Values estimated by a neural network for real and hypothetical materials (not first-principles results)

Calculations on IrNi₄Zr (F-43m) with ML-r2SCAN yield an ε2 at 0.75 eV excluding the intraband (Drude) term of 82.
Calculations on AgLaBaSe₂S (Cm) with ML-r2SCAN shifted to the HSE06 gap yield a birefringence at 589 nm of 0.064.
With ML-r2SCAN+rVV10, we obtain for NH₄Y(CO₃)(OH)₂ (Fdd2) an electron effective mass along [001] of 0.99 m₀.
With ML-r2SCAN, we obtain for CuCa₅O₆ (C2/m) a largest sphere-integrated spin magnetic moment of 0.70 Bohr magnetons.
Calculations on MnCeCl₃F₃ (Cc) with ML-r2SCAN yield a crystal density of 3.47 g/cm3.
With ML-r2SCAN, we obtain for Zn₂Mg₇La₃ (R-3m) an energy of the lowest-lying plasmon of 10.8 eV.
Calculations on Sn₂Mg₂AsP₃ (C2) with ML-r2SCAN + spin-orbit coupling yield a conduction-electron spin splitting of 0.1 meV.
With ML-r2SCAN, we obtain for In₄Rh₂LaBa (Amm2) an ε2 at 3 eV excluding the intraband (Drude) term of 14.0.